Estimated by a model fitted to DFT

| Formula | Method | Remark | Result |
|---|---|---|---|
| orthorhombic Sb2S3 (101) grown on cubic KMgF3 (100) | ML-predicted r2SCAN+rVV10 | - | work of separation per unit area 0.3 J m⁻² |
| cubic PrB6 (111) grown on tetragonal AcOCl (001) | ML-predicted r2SCAN+rVV10 | this method failed a lab check: work of separation | work of separation per unit area 0.37 J m⁻² |
| orthorhombic Mo2C (101) grown on cubic Ir (111) | ML-predicted r2SCAN+rVV10 | - | work of separation per unit area 4.65 J m⁻² |
| orthorhombic NiSi (001) grown on half-Heusler LiAlGe (110) | ML-predicted r2SCAN+rVV10 | this method failed a lab check: work of separation | work of separation per unit area 1.93 J m⁻² |
| In (101)–IrO2 (110) interface | ML-predicted r2SCAN+rVV10 | this method has passed no lab check, and failed one on pairs that react | interface separation energy 2.3 J m⁻² |
| cubic AgBr (100) grown on cubic SrF2 (111) | ML-predicted r2SCAN+rVV10 | - | work of separation per unit area 0.34 J m⁻² |
| I-42m Cu2CdGeSe4(001) on P4/nmm BiOCl(001) | ML-predicted r2SCAN+rVV10 | - | work of separation per unit area 0.37 J m⁻² |
| tetragonal WSi2 (110) grown on trigonal CaZn2As2 (10-11) | ML-predicted r2SCAN+rVV10 | this method failed a lab check: work of separation | work of separation per unit area 1.47 J m⁻² |
| tetragonal Sr3Ti2O7 (001) grown on orthorhombic YCuS2 (001) | ML-predicted r2SCAN+rVV10 | - | work of separation per unit area 0.63 J m⁻² |
| fcc Al (100) grown on orthorhombic CaSO4 (010) | ML-predicted r2SCAN+rVV10 | this method failed a lab check: work of separation | work of separation per unit area 0.25 J m⁻² |
| monoclinic Pt6Si5 (001) grown on orthorhombic Fe3Al2Si4 (001) | ML-predicted r2SCAN+rVV10 | - | work of separation per unit area 4.21 J m⁻² |
| F-43m TaRuSb(110) on Pm-3m CsBr(110) | ML-predicted r2SCAN+rVV10 | - | work of separation per unit area 0.82 J m⁻² |
| P-3m1 TiTe2(0001) on Fm-3m NaF(100) | ML-predicted r2SCAN+rVV10 | this method failed a lab check: work of separation | work of separation per unit area 0.19 J m⁻² |
| fcc Au (111) grown on orthorhombic SiSe2 (110) | ML-predicted r2SCAN+rVV10 | this method failed a lab check: work of separation | work of separation per unit area 0.36 J m⁻² |
| cubic BAs (100) grown on rhombohedral KLaTe2 (10-14) | ML-predicted r2SCAN+rVV10 | - | work of separation per unit area 0.79 J m⁻² |
| Rh (001)–W-terminated WC (0001) interface | ML-predicted r2SCAN+rVV10 | this method has passed no lab check, and failed one on pairs that react | interface separation energy 6.04 J m⁻² |
| trigonal MgAl2C2 (0001) grown on hexagonal InGaO3 (0001) | ML-predicted r2SCAN+rVV10 | - | work of separation per unit area 1.53 J m⁻² |
| cubic ZnGa2O4 (110) grown on tetragonal AgTaF6 (001) | ML-predicted r2SCAN+rVV10 | - | work of separation per unit area 0.95 J m⁻² |
| P42/mnm TaO2(100) on P4/nmm ZrSiSe(001) | ML-predicted r2SCAN+rVV10 | - | work of separation per unit area 0.3 J m⁻² |
| Pm-3m HoTl(100) on P21/c TaON(100) | ML-predicted r2SCAN+rVV10 | this method failed a lab check: work of separation | work of separation per unit area 3.08 J m⁻² |
| fcc Al (110) grown on tetragonal CuInS2 (110) | ML-predicted r2SCAN+rVV10 | this method failed a lab check: work of separation | work of separation per unit area 1.22 J m⁻² |
| tetragonal TaMoN (001) grown on rock-salt KF (100) | ML-predicted r2SCAN+rVV10 | this method failed a lab check: work of separation | work of separation per unit area 0.52 J m⁻² |
| defect chalcopyrite ZnIn2Te4 (100) grown on cubic MgSe (100) | ML-predicted r2SCAN+rVV10 | - | work of separation per unit area 0.18 J m⁻² |
| hexagonal Dy (0001) grown on rhombohedral Y6WO12 (10-11) | ML-predicted r2SCAN+rVV10 | this method failed a lab check: work of separation | work of separation per unit area 2.61 J m⁻² |
| orthorhombic Pd3S (001) grown on monoclinic As2Se3 (010) | ML-predicted r2SCAN+rVV10 | this method failed a lab check: work of separation | work of separation per unit area 1.31 J m⁻² |
| Pnma HfSi(210) on I41/a CaZnF4(001) | ML-predicted r2SCAN+rVV10 | this method failed a lab check: work of separation | work of separation per unit area 1.31 J m⁻² |
| CsCl-type NdCd (110) grown on rhombohedral NdAlO3 (0001) | ML-predicted r2SCAN+rVV10 | this method failed a lab check: work of separation | work of separation per unit area 1.49 J m⁻² |
| hexagonal YGa2 (0001) grown on hexagonal AlB2 (10-11) | ML-predicted r2SCAN+rVV10 | - | work of separation per unit area 2.54 J m⁻² |
| hexagonal Zn (0001) grown on monoclinic Pt5Se4 (001) | ML-predicted r2SCAN+rVV10 | - | work of separation per unit area 1.25 J m⁻² |
| P21/m ZrTe3(001) on Pnma TiB(001) | ML-predicted r2SCAN+rVV10 | - | work of separation per unit area 1.81 J m⁻² |
| P6/mmm YB2(11-20) on Fd-3m Si(110) | ML-predicted r2SCAN+rVV10 | this method failed a lab check: work of separation | work of separation per unit area 3.23 J m⁻² |
| hexagonal Pt2Ge (10-10) grown on α-Pt2Si (101) | ML-predicted r2SCAN+rVV10 | - | work of separation per unit area 2.9 J m⁻² |